Estimated by a model fitted to DFT

We ran surrogate r2SCAN+rVV10 on Im-3m Na (110) on Fd-3m Lu<sub>2</sub>Sn<sub>2</sub>O<sub>7</sub> (110) (remark: this method failed a lab check: work of separation) and found that its interfacial work of separation is 1.79 J/m^2.